Estimated by a model fitted to DFT

formula & symmetry & system & theory & remark & result \\
\hline
HfO2 & Pca21 & W on Hf's site next to interstitial vanadium (V, which isn't a vacancy) & ML-HSE06 & shallow levels aren't counted & charge-state transition level (5−/4−) referenced to the VBM 5.62 eV \\
β-Ga2O3 & - & Zn on the Ga site beside Si replacing an O atom & ML-predicted HSE06 & shallow levels aren't counted & thermodynamic charge transition level (+3/+1) from the valence band 2.74 eV \\
α-quartz SiO2 & - & nearest-neighbour pair of Ga substituting for Si and the Na-on-Si substitution & ML-HSE06 & shallow levels aren't counted & E(+1/0) − E_VBM 1.45 eV \\
4H-SiC & - & beryllium atom at an interstitial site beside titanium in place of one silicon atom & ML-estimated HSE06 & shallow levels aren't counted & thermodynamic 0/-1 level above the valence band 2.84 eV \\
HfZrO4 & Pc & phosphorus in place of one zirconium atom next to tungsten substituting for hafnium, an ordered alloy & ML-estimated HSE06 & shallow levels aren't counted & +3/+2 ionization level above the VBM 3.19 eV \\
alpha-Al2O3 & R-3c & Zr at an Al site paired with a C_i interstitial & ML-predicted HSE06 & shallow levels aren't counted & -2/-3 level, VBM-referenced 7.62 eV \\
β-Si3N4 & P63/m & Ta in place of one Si atom next to interstitial Li & surrogate HSE06 & shallow levels aren't counted & energy of the -1/-2 transition above the valence band top 4.94 eV \\
wurtzite AlN & - & interstitial Ni directly beside a single Fe interstitial & ML-predicted HSE06 & shallow levels aren't counted & thermodynamic +4/+3 level above the valence band 0.42 eV \\
wurtzite GaN & - & Fe on Ga's site next to interstitial Co & ML-predicted HSE06 & shallow levels aren't counted & +1/0 level relative to the VBM 2.16 eV \\
hexagonal La2O3 & - & Br on O's site next to Zn on La's site & ML-estimated HSE06 & shallow levels aren't counted & position of the 0/-2 level above the VBM 4.66 eV \\
InGaZnO4 & P2/m & first-neighbour pair formed by Ti on the Ga sublattice and an extra O atom between lattice sites, an ordered alloy & surrogate HSE06 & shallow levels aren't counted & energy of the +1/-1 transition above the valence band top 2.19 eV \\
cubic Sc2O3 & Ia-3 & Cl_O-Cl_i pair & surrogate HSE06 & shallow levels aren't counted & (0/-1) level measured from the valence band maximum 5.42 eV \\
wurtzite ZnO & - & Sn on Zn's site next to interstitial Co & ML-predicted HSE06 & shallow levels aren't counted & thermodynamic +4/+3 level above the valence band 0.55 eV \\
zinc-blende GaAs & F-43m & O on As's site next to Sc on Ga's site & surrogate HSE06 & shallow levels aren't counted & +1/-1 ionization level above the VBM 0.89 eV \\
wurtzite BeO & - & complex formed by vanadium at an interstitial site and chlorine at an interstitial site & ML-estimated HSE06 hybrid DFT & shallow levels aren't counted & ε(3−/4−) − E$_v$ 9.41 eV \\
germanium & - & substitutional W on the Ge sublattice paired with a Fe_i interstitial & surrogate HSE06 & shallow levels aren't counted & position of the +1/0 level above the VBM 0.51 eV \\
diamond & - & Mg_C-Ni_i complex & ML-predicted HSE06 & shallow levels aren't counted & (0/-1) level measured from the valence band maximum 2.91 eV \\
molybdenite (MoS2) & P63/mmc & Zr-on-Mo substitution immediately neighbouring substitutional Ta on the Mo site & surrogate HSE06 & shallow levels aren't counted & transition level above valence band (-2/-3) 0.6 eV \\
2H-WSe2 & P63/mmc & one Cl atom in place of a host Se atom and an extra Na atom between lattice sites side by side & ML-predicted HSE06 & shallow levels aren't counted & ε(+1/0) above the valence band maximum 1.32 eV \\
SiGe, ordered as zinc blende (the real alloy is random) & - & K at an interstitial site next to a vacancy left by a missing Si atom & ML-predicted HSE06 & shallow levels aren't counted & ε(0/-1) above the valence band maximum 0.4 eV \\
h-BN & P63/mmc & Ag_B substitutional defect adjacent to As occupying one N site & ML-HSE06 & shallow levels aren't counted & -1/-2 charge-state transition energy above the VBM 4.42 eV \\
fluorite CeO2 & - & Ge_Ce-Mo_Ce complex & ML-HSE06 & shallow levels aren't counted & transition level for -2/-3 relative to the VBM 3.45 eV \\
tetragonal GeO2 & - & As at a Ge site next to interstitial C & estimated HSE06 & shallow levels aren't counted & energy of the +5/+3 transition above the valence band top 0.76 eV \\
zinc-blende InP & F-43m & P at a site normally held by In directly beside F on the P sublattice & ML-HSE06 & shallow levels aren't counted & +2/+1 ionization level above the VBM 0.97 eV \\
monoclinic ZrO2 & - & Cu_Zr-W_Zr pair & ML-estimated HSE06 & shallow levels aren't counted & ε(-2/-3) above the valence band maximum 4.21 eV \\
c-In2O3 & - & nearest-neighbor pair of titanium substituting for indium and a Sc_In substitution & surrogate HSE06 & shallow levels aren't counted & +2/+1 level, VBM-referenced 0.15 eV \\
tetragonal SrTiO3 & - & vacancy of O next to interstitial Cu & ML-predicted HSE06 & shallow levels aren't counted & +4/+3 charge-state transition energy above the VBM 1.44 eV \\
silicon & - & nearest-neighbour configuration of an extra Cu atom between lattice sites and S occupying one Si site & estimated HSE06 & shallow levels aren't counted & transition level above valence band (+1/0) 0.83 eV \\